Rough figures, taken from calculations and perturbed at random

Calculations on migration of the chlorine interstitial in scandium oxide Sc2O3 [#206] (bixbyite, singly negative) with approximate HSE06 (remark: In r2SCAN a form with the displaced host atom further from the guest, or the host further rearranged, lies up to 0.6 eV below the lowest compact form) yield a migration barrier in all three dimensions of 1.71 eV.

Calculations on a zirconium dopant on an aluminum site adjacent to a magnesium dopant on an aluminum site in corundum (Al2O3) with approximate HSE06 yield an acceptor ionization energy (0/−) of 6.59 eV.